Estimates for ideal, clean interfaces

Pm-3m TmIn3(110) on P63/mmc Zr(10-10) by ML-predicted r²SCAN+rVV10 -> work of interfacial separation 2.72 J m-2